# Machine-learning estimates for real and hypothetical materials (not first-principles results)

1. Tc<sub>3</sub>Ni/a-ZrO<sub>2</sub> interface, with 4.5 interfacial O atoms per nm²: ML-r2SCAN (remark: a learned potential made the glass) work of adhesion W<sub>ad</sub> for rigid separation 2.76 J/m²
2. Al<sub>3</sub>IrHf<sub>2</sub>(001) surface (space group P2<sub>1</sub>/m): ML-BEEF-vdW, on RPBE's structures adsorption energy ΔE_O calculated with the BEEF-vdW functional -2.26 eV
3. Rh<sub>6</sub>Sn<sub>5</sub>Ni<sub>6</sub>Ga<sub>4</sub>Th<sub>5</sub>O<sub>4</sub> (space group Pmmm): ML-r2SCAN formation energy -1.18 eV atom⁻¹
4. K3La2AcS6 (space group C2/m): ML-HSE06 estimated VBM–CBM gap 3.60 eV
5. Ti3GeO (space group Cmcm): ML-r2SCAN (remark: without LO-TO splitting) highest Γ-point phonon frequency 515 1/cm
6. ordered KI<sub>0.75</sub>Br<sub>0.25</sub> (space group Cmmm): ML-r2SCAN+rVV10 estimated VBM–CBM gap 4.46 eV
7. CuZr5S10 (space group P1): ML-r2SCAN estimated VBM–CBM gap 0.00 eV
8. YbScO3 (space group Pnma): ML-r2SCAN shear elastic modulus 89 GPa
9. dimolybdenum boride contact to 6H-SiC (0001): ML-r2SCAN with HSE06 band edges (remark: this method failed a lab check) electron Schottky barrier 0.90 eV
10. NaTlSO<sub>4</sub>(0001) surface (space group P-3m1), from the bulk band edges: ML-HSE06 valence band maximum below the vacuum level 6.45 eV
11. TiAg<sub>2</sub>CaTe<sub>4</sub> (space group I-42m): ML-r2SCAN (remark: without LO-TO splitting) highest Γ-point phonon frequency 260 1/cm
12. amorphous B<sub>28</sub>P<sub>72</sub>: ML-r2SCAN (remark: a learned potential made the glass; the modulus is about 15% above a fully relaxed glass's) Young modulus 78 GPa
13. Ti<sub>2</sub>RbCs<sub>5</sub>O<sub>7</sub> (space group C2): ML-HSE06 estimated VBM–CBM gap 4.78 eV
14. AuAgO<sub>2</sub> (space group P2<sub>1</sub>/c), point defect C<sub>O</sub>: ML-r2SCAN with HSE06 band edges (remark: further charges may be stable) acceptor ionization energy (-/0) 1.33 eV
15. Sr<sub>0.5</sub>Ca<sub>0.5</sub>Zr<sub>0.75</sub>Sn<sub>0.25</sub>O<sub>3</sub>/Ba<sub>0.5</sub>Sr<sub>0.5</sub>ZrO<sub>3</sub> heterostructure on Ba<sub>0.5</sub>Pb<sub>0.5</sub>Hf<sub>0.75</sub>Ge<sub>0.25</sub>O<sub>3</sub>(001): an ML model of a dielectric-dependent hybrid + spin-orbit coupling (remark: this method failed a lab check) valence band offset (Sr<sub>0.5</sub>Ca<sub>0.5</sub>Zr<sub>0.75</sub>Sn<sub>0.25</sub>O<sub>3</sub> relative to Ba<sub>0.5</sub>Sr<sub>0.5</sub>ZrO<sub>3</sub>) -0.10 eV
16. VSiF<sub>8</sub> (space group Pmna): ML-HSE06 estimated VBM–CBM gap 4.09 eV
17. amorphous La<sub>0.47</sub>Al<sub>0.28</sub>Si<sub>0.25</sub>O<sub>1.625</sub>: ML-r2SCAN (remark: a learned potential made the glass) static relative permittivity ε<sub>r</sub> 14.8
18. PdMn<sub>3</sub>Ta<sub>2</sub> (space group P6<sub>3</sub>/mmc): ML-r2SCAN plasma frequency ω<sub>p</sub> 1.69 eV
19. MgCd<sub>2</sub>Te<sub>3</sub> (space group Cc), point defect Li<sub>Cd</sub>, in the growth environment that most promotes this defect: ML-r2SCAN+rVV10 with HSE06 band edges (remark: further charges may be stable) defect formation enthalpy with the Fermi energy at midgap 0.23 eV
20. HfTeGa(10-10) surface (space group P-6m2): ML-r2SCAN specific surface energy 0.65 J/m²
21. chalcopyrite AlAgTe<sub>2</sub>: ML-r2SCAN isotope-pure κ<sub>ph</sub> at T = 300 K, averaged over directions (BTE, r2SCAN) 1.65 W/mK
22. Mn<sub>6</sub>Mo<sub>5</sub>Si<sub>8</sub>(102) surface (space group Pnma): ML-r2SCAN electron work function 4.49 eV
23. a-SiO<sub>2</sub>/(Ge,Zr)O<sub>x</sub>/a-HfO<sub>2</sub> (Ge:Zr = 50:50 in the interlayer): ML-r2SCAN (remark: a learned potential made the glass; this method failed a lab check; the HfO2 is largely crystalline) threshold-voltage change (ΔV<sub>TH</sub>) -0.083 V
24. Ag<sub>4</sub>Sc<sub>4</sub>TeO<sub>32</sub>Se<sub>7</sub> (space group Cm), carriers: electrons: ML-HSE06 with spin-orbit coupling where it matters, over all directions CBM effective mass 0.72 m₀
25. Mg<sub>2</sub>Cu contact to Ga<sub>2</sub>AsSb (001): ML-r2SCAN with HSE06 band edges (remark: this method failed a lab check) electron Schottky barrier -0.04 eV
26. K3SbS3 (space group P213), (210) surface: an ML model of the study of adsorption in HSE06+D4 (starting from r2SCAN's structures) HSE06-D4 adsorption energy of CO -0.50 eV
27. In<sub>0.1875</sub>Al<sub>0.375</sub>Ga<sub>0.4375</sub>As/Al<sub>0.25</sub>Ga<sub>0.75</sub>As heterostructure on AlSb(110): ML-HSE06 + spin-orbit coupling (remark: this method failed a lab check) conduction band offset (Al<sub>0.25</sub>Ga<sub>0.75</sub>As relative to In<sub>0.1875</sub>Al<sub>0.375</sub>Ga<sub>0.4375</sub>As) -0.10 eV
28. MgNd<sub>4</sub>OSe<sub>6</sub> (space group P6<sub>3</sub>mc): ML-HSE06 optical dielectric constant 6.84
29. MgFe<sub>9</sub>(0001) surface (space group R-3m): ML-RPBE E<sub>ads</sub>(H) from RPBE -0.40 eV
30. Sn<sub>4</sub>AuPt<sub>2</sub>(10-17) surface (space group R-3m): ML-r2SCAN+rVV10 electron work function 4.50 eV
31. Ga<sub>3</sub>AlTi<sub>5</sub>Ca<sub>14</sub>Ba<sub>6</sub>(10-11) surface (space group R-3m): ML-r2SCAN specific surface energy 0.53 J/m²
32. β-Al<sub>1.5</sub>Ga<sub>0.5</sub>O<sub>3</sub>/β-Al<sub>0.25</sub>In<sub>0.25</sub>Ga<sub>1.5</sub>O<sub>3</sub> heterostructure on β-Al<sub>1.25</sub>In<sub>0.5</sub>Ga<sub>0.25</sub>O<sub>3</sub>(010): an ML model of a dielectric-dependent hybrid + spin-orbit coupling (remark: this method failed a lab check) conduction band offset (β-Al<sub>0.25</sub>In<sub>0.25</sub>Ga<sub>1.5</sub>O<sub>3</sub> relative to β-Al<sub>1.5</sub>Ga<sub>0.5</sub>O<sub>3</sub>) -1.44 eV